# Approximate values from a learned model for materials that may not exist

Ba2Cu4Zn3Ge (P-4m2) / ML-r2SCAN / interband part of Im ε(ω) at a photon energy of 1.25 eV 35.2
Ti3AlH (Pm-3m) / ML-r2SCAN / interband part of Im ε(ω) at a photon energy of 1.25 eV 24.8
orthorhombic Sc-Mg-Ag-In compound ScMgAgIn (Pmmm) / ML-r2SCAN / interband part of Im ε(ω) at a photon energy of 1.25 eV 19.7
orthorhombic Ce-Pt-Ba compound Ce3Pt2Ba (Cmmm) / ML-r2SCAN / interband part of Im ε(ω) at a photon energy of 1.25 eV 25.5
LaPd2Pt3 (P6/mmm) / ML-r2SCAN / interband part of Im ε(ω) at a photon energy of 1.25 eV 37.6
Al21Zn14Ag25 (Pm) / ML-r2SCAN / interband part of Im ε(ω) at a photon energy of 1.25 eV 39.8
PdPt3Ge2 (Pmc21) / ML-r2SCAN / interband part of Im ε(ω) at a photon energy of 1.25 eV 33.1
tetragonal Ba3Sr8Ca2Ga4Ni2 (P4mm) / ML-r2SCAN / interband part of Im ε(ω) at a photon energy of 1.25 eV 21.9
La3Pd4Ge7 (C2/m) / ML-r2SCAN / interband part of Im ε(ω) at a photon energy of 1.25 eV 32.2
Ti4RhC2 (Cmcm) / ML-r2SCAN / interband part of Im ε(ω) at a photon energy of 1.25 eV 31.0
PtCdZn3Sn2 (P63/mmc) / ML-r2SCAN / interband part of Im ε(ω) at a photon energy of 1.25 eV 43.4
monoclinic Sn-Bi-Ir-Ru compound SnBi2Ir14Ru7 (C2/m) / ML-r2SCAN / interband part of Im ε(ω) at a photon energy of 1.25 eV 58.8
orthorhombic BaZnCuGe2 (barium zinc copper germanide) (Amm2) / ML-r2SCAN / interband part of Im ε(ω) at a photon energy of 1.25 eV 15.4
Co6Sc5Sb (Immm) / ML-r2SCAN / interband part of Im ε(ω) at a photon energy of 1.25 eV 18.5
orthorhombic SiRh2Au4 (Amm2) / ML-r2SCAN / interband part of Im ε(ω) at a photon energy of 1.25 eV 31.6
CaZr4Ta2CuSn (P-43m) / ML-r2SCAN / interband part of Im ε(ω) at a photon energy of 1.25 eV 33.8
tetragonal SrPa4O10 (strontium protactinium oxide) (I4/mmm) / ML-r2SCAN / interband part of Im ε(ω) at a photon energy of 1.25 eV 2.20
rhombohedral Sc3Hf5P8 (scandium hafnium phosphide) (R-3m) / ML-r2SCAN / interband part of Im ε(ω) at a photon energy of 1.25 eV 5.77
hexagonal Ta-Pd-Ti compound Ta2PdTi3 (P6_3/mmc) / ML-r2SCAN / interband part of Im ε(ω) at a photon energy of 1.25 eV 40.5
rhombohedral In-Ga-Al compound InGa12Al6 (R-3m) / ML-r2SCAN / interband part of Im ε(ω) at a photon energy of 1.25 eV 73
tetragonal Ir-Pd-Zn compound IrPd2Zn5 (I4/mmm) / ML-r2SCAN / interband part of Im ε(ω) at a photon energy of 1.25 eV 25.7
hexagonal Au-Ti-Sn compound Au2TiSn (P6_3/mmc) / ML-r2SCAN / interband part of Im ε(ω) at a photon energy of 1.25 eV 32.9
orthorhombic La-Tb-Cu compound La2Tb3Cu3 (Immm) / ML-r2SCAN / interband part of Im ε(ω) at a photon energy of 1.25 eV 25.7
Se3Cu2O7 (I4/mmm) / ML-r2SCAN / interband part of Im ε(ω) at a photon energy of 1.25 eV 3.54